compound; theory; potential step due to the interface dipole [eV]
CaPtF6 (11-20)/rhombohedral GeTe (11-20); ML-r²SCAN+rVV10; 0.8
LiTa3O8 (110)/ScNiBi (110); ML-r²SCAN+rVV10; 1.1
BaSiF6 (11-20)/GaAs (110); ML-r²SCAN+rVV10; -0.5
I4/mmm OsAl2(001) on Pca21 ZrO2(210); ML-r²SCAN+rVV10; 0.3